Machine-learning estimates.

Task: estimate the ML-r2SCAN+rVV10 with HSE06 band edges result for the fcc Cu(111)/trigonal BeF2(10-10) contact (remark: this method failed a lab check).
Answer: electron barrier 3.93 eV

Task: estimate the ML-r2SCAN+rVV10 with HSE06 band edges result for P63/mmc Ti(0001) on Cmc21 Y3GaO6(110) (remark: this method failed a lab check).
Answer: electron barrier 1.11 eV

Q: What does ML-r2SCAN+rVV10 with HSE06 band edges give for the TiSi2(010) [Cmcm]/hexagonal WS2(0001) contact (remark: this method failed a lab check)?
A: The electron barrier is 0.45 eV.

Task: estimate the ML-r2SCAN+rVV10 with HSE06 band edges result for the ZrSi2-type HfGe2(010)/rhombohedral CuAlO2(01-12) contact (remark: this method failed a lab check).
Answer: electron barrier 1.21 eV